Surrogate-model predictions

Fm-3m LiI(110) on Pbam Ca2SnO4(010) by estimated r2SCAN+rVV10 -> work of separation W_sep 1.14 J m-2
Zr3AlN (001) covered by LaH2 (110) by estimated r2SCAN+rVV10 -> work of separation W_sep 1.4 J m-2
P21/m TaSe3(001) on Fd-3m Gd2Ti2O7(110) by estimated r2SCAN+rVV10 (remark: this method failed a lab check: work of separation) -> work of separation W_sep 0.42 J m-2
Mo (110)/ζ-Fe2N-type V2C (110) by estimated r2SCAN+rVV10 (remark: this method has passed no lab check, and failed one on pairs that react) -> work of separation W_sep 4.66 J m-2